{"formula": "AuPtPd2", "sg": "P2_1/m", "xc": "ML-r²SCAN", "formation enthalpy [eV per atom]": -0.02}
{"formula": "Co3FeZr4O16", "sg": "R3m", "xc": "ML-r²SCAN", "formation enthalpy [eV per atom]": -2.28}
{"formula": "Ga14Sc2Ca35Sb8", "sg": "Cmce", "xc": "ML-r²SCAN", "formation enthalpy [eV per atom]": -0.71}
{"formula": "Ba2Sc3ZnGe4", "sg": "P-4m2", "xc": "ML-r²SCAN", "formation enthalpy [eV per atom]": -0.71}